Surrogate-model predictions

We ran ML-predicted r2SCAN+rVV10 on P63/mmc Ti2AlC(0001) on I4/mcm Zr2Ni(211) and found that its ideal work of separation is 3.89 J/m^2.
When a film of cubic FeSi(110) on cubic BP(110) is calculated with ML-predicted r2SCAN+rVV10, the ideal work of separation is 3.07 J/m^2.
When Sn(100) on Mo2N(001) (anti-anatase structure) is calculated with ML-predicted r2SCAN+rVV10 (remark: this method has passed no lab check, and failed one on pairs that react), the ideal work of separation is 2.12 J/m^2.
When a film of hexagonal Mo₂GaC(0001) on trigonal CaI₂(0001) is calculated with ML-predicted r2SCAN+rVV10 (remark: this method failed a lab check: work of separation), the ideal work of separation is 0.35 J/m^2.
We ran ML-predicted r2SCAN+rVV10 on a film of cubic LuRh₂(110) on orthorhombic Si₂N₂O(110) (remark: this method failed a lab check: work of separation) and found that its ideal work of separation is 2.5 J/m^2.
We ran ML-predicted r2SCAN+rVV10 on Pm-3m TbMg(111) on Pa-3 PdSb2(111) and found that its ideal work of separation is 2.96 J/m^2.
We ran ML-predicted r2SCAN+rVV10 on a film of orthorhombic Ga(100) on hexagonal NbN(101̄1) and found that its ideal work of separation is 2.91 J/m^2.
When P6/mmm AlB2(0001) on Pm-3m YMg(111) is calculated with ML-predicted r2SCAN+rVV10, the ideal work of separation is 3.5 J/m^2.
When a film of trigonal TiSe₂(0001) on rhombohedral RbIO₃(112̄0) is calculated with ML-predicted r2SCAN+rVV10 (remark: this method failed a lab check: work of separation), the ideal work of separation is 0.25 J/m^2.
We ran ML-predicted r2SCAN+rVV10 on a film of cubic SrMg(110) on tetragonal NdOBr(001) (remark: this method failed a lab check: work of separation) and found that its ideal work of separation is 0.36 J/m^2.
When a film of orthorhombic BaPd(010) on cubic BP(100) is calculated with ML-predicted r2SCAN+rVV10 (remark: this method failed a lab check: work of separation), the ideal work of separation is 2.65 J/m^2.
When Fm-3m SnTe(110) on I4/mmm La2O2Te(103) is calculated with ML-predicted r2SCAN+rVV10, the ideal work of separation is 0.59 J/m^2.
When a film of cubic Ti₃AlC(100) on cubic YbIn(100) is calculated with ML-predicted r2SCAN+rVV10, the ideal work of separation is 2.4 J/m^2.
We ran ML-predicted r2SCAN+rVV10 on a film of cubic Nb₃Pt(111) on cubic HoMg(100) and found that its ideal work of separation is 3.47 J/m^2.
When a film of cubic Pt(100) on cubic LiH(100) is calculated with ML-predicted r2SCAN+rVV10 (remark: this method failed a lab check: work of separation), the ideal work of separation is 3.24 J/m^2.
When a film of cubic SmRh(100) on rhombohedral Al₂O₃(011̄2) is calculated with ML-predicted r2SCAN+rVV10 (remark: this method failed a lab check: work of separation), the ideal work of separation is 2.25 J/m^2.
We ran ML-predicted r2SCAN+rVV10 on a film of cubic NbC(100) on cubic PbTe(110) (remark: this method failed a lab check: work of separation) and found that its ideal work of separation is 0.89 J/m^2.
When a film of hexagonal SrAgP(101̄2) on rhombohedral RbLaO₂(0001) is calculated with ML-predicted r2SCAN+rVV10, the ideal work of separation is 0.23 J/m^2.
We ran ML-predicted r2SCAN+rVV10 on a film of cubic YRh₂(111) on cubic SrTiO₃(100) (remark: this method failed a lab check: work of separation) and found that its ideal work of separation is 2.26 J/m^2.
When a film of hexagonal Cd(101̄1) on tetragonal Sn(101) is calculated with ML-predicted r2SCAN+rVV10, the ideal work of separation is 1.09 J/m^2.
When a film of hexagonal La(0001) on cubic HgPo(100) is calculated with ML-predicted r2SCAN+rVV10, the ideal work of separation is 2.63 J/m^2.
We ran ML-predicted r2SCAN+rVV10 on a film of trigonal AgScSe₂(101̄0) on orthorhombic BaGeO₃(001) and found that its ideal work of separation is 0.42 J/m^2.
When F-43m GaAs(110) on I4/mmm SnF4(001) is calculated with ML-predicted r2SCAN+rVV10, the ideal work of separation is 0.22 J/m^2.
We ran ML-predicted r2SCAN+rVV10 on Pm-3m Sc3InN(110) on Fm-3m NbN(100) and found that its ideal work of separation is 1.97 J/m^2.